Predictions of a model fitted to DFT for known or invented materials (not simulated directly)

ML-DFT (r2SCAN) gives one hafnium and one sulfur atom with their lattice sites swapped in CuHfNS (No. 166) (charge: 0) a defect formation energy E_form of a closely spaced antisite pair of 8.92 eV.
ML-DFT (r2SCAN) predicts that Hg and S on each other's sites in MgHgS2 (R3m) (charge: 0) has a defect formation energy E_form of a closely spaced antisite pair of 3.79 eV.
ML-DFT (r2SCAN) gives one silver and one zinc atom with their lattice sites swapped in AgZnPS3 (No. 9) (charge: 0) a defect formation energy E_form of a closely spaced antisite pair of 0.54 eV.
ML-DFT (r2SCAN) predicts that one nitrogen and one aluminum atom with their lattice sites swapped in Al4N3P (No. 215) (charge: 0) has a defect formation energy E_form of a closely spaced antisite pair of 11.55 eV.
ML-DFT (r2SCAN) gives one magnesium and one titanium atom with their lattice sites swapped in ordered inverse spinel Mg2TiO4 (charge: 0) a defect formation energy E_form of a closely spaced antisite pair of 0.77 eV.
ML-DFT (r2SCAN) predicts that Ta and Ir on each other's sites in Ta4NiIr (I422) (charge: 0) has a defect formation energy E_form of a closely spaced antisite pair of 1.36 eV.
ML-DFT (r2SCAN) gives one silicon and one bromine atom with their lattice sites swapped in Ca2SnSiO4Br2 (No. 129) (charge: 0) a defect formation energy E_form of a closely spaced antisite pair of 7.72 eV.
ML-DFT (r2SCAN) gives one hafnium and one silicon atom with their lattice sites swapped in SiHf (No. 216) (charge: 0) a defect formation energy E_form of a closely spaced antisite pair of 4.41 eV.
ML-r²SCAN+rVV10 gives one phosphorus and one barium atom with their lattice sites swapped in Ba3Sb2P4 (No. 2) (charge: 0) a defect formation energy E_form of a closely spaced antisite pair of 3.24 eV.
ML-DFT (r2SCAN) gives one tin and one strontium atom with their lattice sites swapped in SrInSnGeC2 (No. 164) (charge: 0) a defect formation energy E_form of a closely spaced antisite pair of 2.71 eV.
ML-r²SCAN+rVV10 predicts that one calcium and one tellurium atom with their lattice sites swapped in CaTe (No. 225) (charge: 0) has a defect formation energy E_form of a closely spaced antisite pair of 10.00 eV.
ML-DFT (r2SCAN) predicts that one bismuth and one dysprosium atom with their lattice sites swapped in Dy3Bi4 (No. 63) (charge: 0) has a defect formation energy E_form of a closely spaced antisite pair of 3.05 eV.
ML-DFT (r2SCAN) predicts that one cesium and one rhenium atom with their lattice sites swapped in Cs9K3AlRe6N19 (No. 111) (charge: 0) has a defect formation energy E_form of a closely spaced antisite pair of 5.62 eV.
ML-DFT (r2SCAN) gives C and Ti on each other's sites in LiTi3CN3 (Pm-3m) (charge: 0) a defect formation energy E_form of a closely spaced antisite pair of 8.76 eV.
ML-DFT (r2SCAN) predicts that one arsenic and one aluminum atom with their lattice sites swapped in Al4As3N (No. 215) (charge: 0) has a defect formation energy E_form of a closely spaced antisite pair of 3.44 eV.
ML-DFT (r2SCAN) predicts that one nickel and one silicon atom with their lattice sites swapped in Sr2NiSi3 (No. 189) (charge: 0) has a defect formation energy E_form of a closely spaced antisite pair of 1.50 eV.